At the ML-r²SCAN+rVV10 with HSE06 band edges level, orthorhombic NiSb₂(101)/cubic BaS(100) (remark: this method failed a lab check) shows an electron barrier of 1.41 eV.
According to ML-r²SCAN+rVV10 with HSE06 band edges, hexagonal NbAu₂(101̄0)/cubic CdSe(110) (remark: this method failed a lab check) has an electron barrier of -0.22 eV.